Estimates, from a fitted model

Columns: ML-estimated band-gap energy [electron volts]; ML-estimated thermal conductivity [W/(m K)]; ML-estimated volume modulus [GPa]; ML-estimated average atomic volume [Å^3]
Ca2FeSbO6 2.28 4.18 171 11.6
ordered FeSe0.5S1.5 0.97 8.0 134 14.3
Ga0.78In0.22P 2.23 20.0 82 21
Cu0.9Ag0.1In5S8 (space group Fd-3m) 1.37 2.59 74 22
Bi2Se2.7S0.3 0.42 0.82 42.0 28
PbTe0.87Se0.13 0.25 1.43 42.5 33
KAs4ClS6 (space group P6/mmm, No. 191) 2.22 1.16 18.2 25
O9PSc2V2 2.20 3.48 141 11.5